Output of a DFT surrogate for real and hypothetical materials (not simulated directly)

crystal, space group, method, visible light transmission (VLT) through a 10 nm film [%]
orthorhombic Ga20 Pt3 Ru15 Tl2, Pmmm, ML-DFT-r2SCAN, 27.4
orthorhombic B3 Ru2, Cmcm, ML-DFT-r2SCAN, 23.8